A fitted model's guesses

ML-r2SCAN+rVV10 gives Al3Sc(111) on top of YB-terminated YB2(11−21) (remark: this method failed a lab check) a work of separation of 2.46 J/m².

ML-r²SCAN predicts that the BaCa3Ir (221) surface (Pm-3m, no. 221) has a work function Φ of 2.56 eV.